# Predictions of a model fitted to DFT for possibly hypothetical materials (not calculations)

Q: What does ML-r²SCAN give for orthorhombic NiRuGe₂ [Pmc2₁]?
A: The ΔE_f is -0.26 eV/atom.